These calculated values have been blurred a little, so none is exact.

System: PtZn deposited on Si(001) (remark: this method failed its lab check); functional: approximate r²SCAN with HSE06 band edges; electron barrier: about 0.43 eV.
Entry for a Si/Si0.46875Ge0.53125 heterostructure, strained to Si (001): approximate HSE06 with spin–orbit coupling electron barrier from the first layer into the second = 0.3 eV.
Checked the approximate HSE06 hybrid DFT segregation energy (from the interior of Si0.25Ge0.75) for substitutional In on Ge or Si sites at the Ge/Si0.25Ge0.75(001) interface (at a coverage of 1.59 × 10¹⁴ atoms cm⁻²) (remark: the alloy is an ordered stand-in) and got -0.1 eV.
For reference, the approximate r2SCAN meta-GGA lowest energy found relative to the nearest pair (charge -1, 4.04 Å apart) for the Mg–N complex (Mg(Zn)–N(O)) in InGaZnO4 (IGZO) (P2/m, no. 10, ordered alloy) is 0.03 eV.
Evaluating the segregation energy (from the interior of Si0.25Ge0.75) for B in place of Ge or Si at the interface of Ge on Si0.25Ge0.75(001) (1.59×10¹⁴ per cm²) (remark: the alloy is an ordered stand-in) with approximate r2SCAN meta-GGA gives about -0.06 eV.
Approximate HSE06 hybrid DFT predicts the metastable transition level above valence band (0/-1) for the F–N complex (F(O)–N(i)) in monoclinic hafnium oxide (remark: F_O–N_i can rearrange into a lower defect) to be 3.97 eV.
Modelling Mo3Si on Si(111), with segregated Au (remark: this method failed its lab check) with approximate r²SCAN with HSE06 band edges, one finds that the electron barrier is about 0.3 eV.
This section concerns a W(110)/Mo5Si3(101) stack, whose work of separation in approximate r²SCAN+rVV10 is 5.24 J/m².
